Estimates for ideal, clean interfaces

Within surrogate r²SCAN+rVV10, P-3m1 Hf2N2S(01-11) on R-3m NaHoS2(10-14) is found to have a work of separation of 0.61 J/m². a film of Hf (0001) on HfMo$_2$ (100) was studied in surrogate r²SCAN+rVV10, where its work of separation equals 4.37 J/m². Within surrogate r²SCAN+rVV10, a film of Pd$_2$Ge (10$\bar{1}$0) on Rb$_2$O (111) (remark: this method failed a lab check: work of separation) is found to have a work of separation of 0.67 J/m². Within surrogate r²SCAN+rVV10, R-3m NaScO2(10-14) on F-43m TaRuSb(110) is found to have a work of separation of 1.05 J/m².